Zr3Cu4Si2/Ge(001) by ML-r2SCAN meta-GGA => γ_int 0.4 J m-2
NiSi/CdS(000-1) by ML-r2SCAN meta-GGA => γ_int 1.4 J m-2
NiAs2/AlP(001) by ML-r2SCAN meta-GGA => γ_int 1.1 J m-2
Sc5Si3 on Si(111), with segregated O by ML-r2SCAN meta-GGA => γ_int -1.1 J m-2
La5Si3/SiGe(001) by ML-r2SCAN meta-GGA => γ_int -0.2 J m-2
Yb on Ga2AsP(001) by ML-r2SCAN meta-GGA => γ_int -2.5 J m-2
ErS/Si(110), with Al segregation by ML-r2SCAN meta-GGA => γ_int 0.7 J m-2
Ni2In/c-BN(110) by ML-r2SCAN meta-GGA => γ_int 3.3 J m-2
La5Si3/c-BN(110) by ML-r2SCAN meta-GGA => γ_int 2.7 J m-2
MgIn/InAs(001) by ML-r2SCAN meta-GGA => γ_int 0.2 J m-2
Tl/Ge(111) by ML-r2SCAN meta-GGA => γ_int 0.6 J m-2
BaGe/Ga2AsSb(001) by ML-r2SCAN meta-GGA => γ_int -0.5 J m-2
IrSi on c-BN(110) by ML-r2SCAN meta-GGA => γ_int 3.9 J m-2
W5Si3 on ZnO(0001) by ML-r2SCAN meta-GGA => γ_int 0.6 J m-2
Ta2B/Ge(110) by ML-r2SCAN meta-GGA => γ_int 1.3 J m-2
Zr2Rh/InP(001) by ML-r2SCAN meta-GGA => γ_int -0.9 J m-2
AuSn on Si(001), with segregated Al by ML-r2SCAN meta-GGA => γ_int 0.7 J m-2
VSb2/CdZnTe2(001) by ML-r2SCAN meta-GGA => γ_int 0.7 J m-2
RuB2/In2AsP(001) by ML-r2SCAN meta-GGA => γ_int 1.4 J m-2
Hf2Si/GaN(0001) by ML-r2SCAN meta-GGA => γ_int -1.3 J m-2
IrTe2/Cd2SeTe(001) by ML-r2SCAN meta-GGA => γ_int 0.7 J m-2
AuIn2/diamond(001) by ML-r2SCAN meta-GGA => γ_int 4.7 J m-2
YTe on ZnSe(001) by ML-r2SCAN meta-GGA => γ_int -1.0 J m-2
ZrGa on Ge(001) by ML-r2SCAN meta-GGA => γ_int 0.2 J m-2